# Output of a DFT surrogate for possibly hypothetical materials (not first-principles results)

- La<sub>10</sub>GaBi<sub>15</sub>TeO<sub>42</sub> (P2<sub>1</sub>, monoclinic), neutral O vacancy, at the O-rich extreme: ML-r2SCAN+U ΔE<sub>f</sub> 2.02 eV
- h-BN monolayer/Ru(10-10): ML-r2SCAN+rVV10 with HSE06 band edges (remark: this method failed a lab check) Schottky barrier to the conduction band 2.38 eV
- Ba<sub>3</sub>Ce<sub>3</sub>ScMnBiSe<sub>10</sub> (R-3m, rhombohedral): ML-DFT-HSE06 predicted energy gap 1.80 eV
- BaAs<sub>2</sub>O<sub>6</sub> (P-31m, trigonal): an ML model of an optimally tuned hybrid with spin-orbit coupling predicted energy gap 6.77 eV
- barium americate (C2/c, monoclinic): ML-DFT-r2SCAN electronic dielectric permittivity ε<sub>el</sub> (r2SCAN meta-GGA) 5.89
- Zn<sub>3</sub>As<sub>2</sub>Se<sub>6</sub> (I-43m, cubic), Se vacancy: ML-r2SCAN with HSE06 band edges (remark: further charges may be stable) E(+/0) - E<sub>VBM</sub> 0.88 eV
- Fe<sub>73</sub>Zr<sub>16</sub>Ga<sub>11</sub> metallic glass: ML-DFT-r2SCAN (remark: a learned potential made the glass) volumetric mass density 7.49 g/cm³
- Sr9Ca3MgSi5Ge24 (I-42d): ML-DFT-r2SCAN room-temperature resistivity 124 μΩ-cm